Formula  Symmetry  Functional  Universal anisotropy factor AU
cubic VIrBe₄  F-43m, no. 216  ML-r2SCAN  0.024
C8NaTlN4O2  P-1  ML-r²SCAN+rVV10  4
tetragonal Sr₂Zn₄Ga₃Ge  P-4m2, no. 115  ML-r2SCAN  0.17
hexagonal ordered ZrSb₀.₅P₀.₅  P6₃/mmc, no. 194  ML-r2SCAN  0.8
La15Pt7Ge9  P21/m  ML-r2SCAN  0.27
monoclinic AcLaN₆O₁₈  P2₁/c, no. 14  ML-r²SCAN+rVV10  1.1
orthorhombic C₁₃H₁₁Br₂NO  Pmmn, no. 59  ML-r²SCAN+rVV10  3
monoclinic Sc₅S₂  C2/c, no. 15  ML-r2SCAN  2.0